| Formula | Space group | Case | Functional | Remark | Transition level above valence band (0/-1) [eV] |
|---|---|---|---|---|---|
| NaTi2(AsO4)3 | R-3 | interstitial As | ML-HSE06 | further charges may be stable | 4.0 |
| LaYCu2O2Se2 | P4mm, #99 | Se_{Cu} | ML-HSE06 | further charges may be stable | 0.9 |
| NaNiAsO4 | R-3, #148 | Na_{As} | ML-r²SCAN with HSE06 band edges | further charges may be stable | 1.9 |
| HgGa4P4S | R3m, #160 | V_{P} | ML-DD-RSH-CAM | further charges may be stable | 1.3 |
| Cu2HfTe2Se | C2/m | Sm on Hf's site | ML-HSE06 | further charges may be stable; 4f levels left out | 0.0 |
| Ba2B4Se13 | P2_1/c, #14 | P_{Se} | ML-HSE06 | further charges may be stable | 0.8 |
| BaCuScS3 | Cmcm, #63 | Mg_{Sc} | ML-r²SCAN with HSE06 band edges | further charges may be stable | 0.0 |
| NiO | I-4, #82 | Fe_{Ni} | ML-r²SCAN with HSE06 band edges | further charges may be stable | 2.6 |
| La4Zr3O12 | P1, #1 | Hf_{La} | ML-HSE06 | further charges may be stable | 5.0 |
| In3AlN4 | P-43m, #215 | N_{Al} | ML-r²SCAN with HSE06 band edges | further charges may be stable | 1.8 |
| CaGeO3 garnet | - | Al_{Ge} | ML-HSE06 | further charges may be stable | 0.9 |
| In2Se3 | Cc, #9 | N_{Se} | ML-r²SCAN+rVV10 with HSE06 band edges | further charges may be stable | 0.4 |
| CaZn(CO3)2 | R-3, #148 | Pd_{O} | ML-r²SCAN with HSE06 band edges | further charges may be stable | 4.0 |
| BaO3 | Aea2, #41 | N_{O} | ML-HSE06 | further charges may be stable | 3.1 |
| Cu2MgSiSe4 | Pmn2_1, #31 | Li_{Mg} | ML-DD-RSH-CAM | further charges may be stable | 0.3 |
| MgHgCd2Se4 | I-42m, #121 | Li_{Hg} | ML-r²SCAN+rVV10 with HSE06 band edges | further charges may be stable | 0.1 |